To the reader: each result here is what a machine-learned model estimates the named functional would give, not a calculation or measurement. Some random noise has been added.

We consider a single Ru atom replacing In and the F interstitial in adjacent positions in the InP (F-43m) lattice, for which the surrogate HSE06 binding energy (cost of moving the two defects far apart, all species neutral) is 0.6 eV.
Method: surrogate HSE06; property: binding energy (separated minus paired, all defects neutral); structure: interstitial S with one Al atom in place of a host Si atom as its nearest neighbour in hafnon, HfSiO4; value: 1.70 eV.
When a complex of P on the Sb sublattice and one Sn atom in place of a host Ga atom at nearest-neighbour separation in GaSb (F-43m) is treated with surrogate HSE06, the pair binding energy (energy of the isolated neutral defects minus that of the neutral pair) is 0.51 eV.
Entry for the B_Hf substitutional defect in the first coordination shell of a single O vacancy in HfZrO4 (remark: all defects neutral): surrogate HSE06 defect-defect binding energy = about 3.56 eV.
